## ScH3 (scandium trihydride) (P-3c1)
ML-r2SCAN results
bulk elastic modulus: 87 GPa

## La3Sc7In4 (Immm)
ML-r2SCAN results
bulk elastic modulus: 54 GPa